Machine-learning estimates, not calculations

{"compound": "BaMg2As2 (0001)/ε-GaSe (0001) interface", "method": "surrogate r²SCAN+rVV10", "work of separation per unit area [J/m²]": 0.3}
{"compound": "Cu2SnS3 (010)/NaLuS2 (10-14) interface", "method": "surrogate r²SCAN+rVV10", "work of separation per unit area [J/m²]": 0.8}
{"compound": "VB (010)/KSnAs (10-10) interface", "method": "surrogate r²SCAN+rVV10", "remark": "this method failed a lab check: work of separation", "work of separation per unit area [J/m²]": 2.6}
{"compound": "TiSi2 (001) (Cmcm)/MgWO4 (010) interface", "method": "surrogate r²SCAN+rVV10", "remark": "this method failed a lab check: work of separation", "work of separation per unit area [J/m²]": 0.6}
{"compound": "Nb2GaC (0001)/MoP (10-11) interface", "method": "surrogate r²SCAN+rVV10", "work of separation per unit area [J/m²]": 4.5}
{"compound": "PdHg (110)/Al (100) interface", "method": "surrogate r²SCAN+rVV10", "work of separation per unit area [J/m²]": 2.4}
{"compound": "CoGa3 (001)/ZnTe (110) interface", "method": "surrogate r²SCAN+rVV10", "remark": "this method failed a lab check: work of separation", "work of separation per unit area [J/m²]": 1.1}
{"compound": "hexagonal Co (10-10)/Nb4O5 (100) interface", "method": "surrogate r²SCAN+rVV10", "work of separation per unit area [J/m²]": 3.7}
{"compound": "Zr5Te6 (10-10)/hexagonal MoTe2 (0001) interface", "method": "surrogate r²SCAN+rVV10", "remark": "this method failed a lab check: work of separation", "work of separation per unit area [J/m²]": 0.2}
{"compound": "Re (0001)/Si2CN4 (100) interface", "method": "surrogate r²SCAN+rVV10", "remark": "this method failed a lab check: work of separation", "work of separation per unit area [J/m²]": 2.2}
{"compound": "HfMo2 (100)/Cu2CdSiTe4 (001) interface", "method": "surrogate r²SCAN+rVV10", "remark": "this method failed a lab check: work of separation", "work of separation per unit area [J/m²]": 2.7}
{"compound": "MoGe2 (001)/TiSe2 (0001) interface", "method": "surrogate r²SCAN+rVV10", "work of separation per unit area [J/m²]": 1.4}
{"compound": "LiBr (100)/rhombohedral Al2O3 (11-23) interface", "method": "surrogate r²SCAN+rVV10", "work of separation per unit area [J/m²]": 1}
{"compound": "rhombohedral LaAlO3 (01-12)/BaSnF6 (10-10) interface", "method": "surrogate r²SCAN+rVV10", "work of separation per unit area [J/m²]": 0.9}
{"compound": "Ti5Se4 (110)/RuAl (100) interface", "method": "surrogate r²SCAN+rVV10", "work of separation per unit area [J/m²]": 3.1}
{"compound": "CoSn2 (110)/KN3 (112) interface", "method": "surrogate r²SCAN+rVV10", "remark": "this method failed a lab check: work of separation", "work of separation per unit area [J/m²]": 0.4}
{"compound": "I-42d CaGeN2(001) on I4/mmm Sr3Ti2O7(001)", "method": "surrogate r²SCAN+rVV10", "work of separation per unit area [J/m²]": 1.8}
{"compound": "BaAg5 (0001)/Zr2InN (0001) interface", "method": "surrogate r²SCAN+rVV10", "work of separation per unit area [J/m²]": 3}
{"compound": "P4/nmm AgLaOS(102) on P-3m1 BaMg2Bi2(0001)", "method": "surrogate r²SCAN+rVV10", "work of separation per unit area [J/m²]": 1}
{"compound": "Zr3Si (100)/BaCu2O2 (001) interface", "method": "surrogate r²SCAN+rVV10", "remark": "this method failed a lab check: work of separation", "work of separation per unit area [J/m²]": 2.9}
{"compound": "Pm-3m TaIr3(100) on P42/n Zr3Ge(100)", "method": "surrogate r²SCAN+rVV10", "work of separation per unit area [J/m²]": 5.2}
{"compound": "ScAs (100)/cubic ZnS (100) interface", "method": "surrogate r²SCAN+rVV10", "remark": "this method failed a lab check: work of separation", "work of separation per unit area [J/m²]": 1.2}
{"compound": "MoSi2 (110)/TaAs (101) interface", "method": "surrogate r²SCAN+rVV10", "work of separation per unit area [J/m²]": 2.9}
{"compound": "Cr2AlC (10-10)/Ba2Nb5O9 (001) interface", "method": "surrogate r²SCAN+rVV10", "work of separation per unit area [J/m²]": 1.2}